1. La3Hf on amorphous ZrO2: ML-r²SCAN (remark: a learned potential made the glass) work of separation with slabs frozen at the interface geometry 3.84 J/m2
2. Au3Re/a-SiO2: ML-r²SCAN (remark: a learned potential made the glass) work of separation with slabs frozen at the interface geometry 0.08 J/m2
3. Hf3Ti/a-HfSiO4, with 7 interfacial O atoms per nm²: ML-r²SCAN (remark: a learned potential made the glass) work of separation with slabs frozen at the interface geometry 2.06 J/m2
4. largely disordered Ca3Mo/a-ZrO2, with 4.5 interfacial O atoms per nm²: ML-r²SCAN (remark: a learned potential made the glass) work of separation with slabs frozen at the interface geometry 3.74 J/m2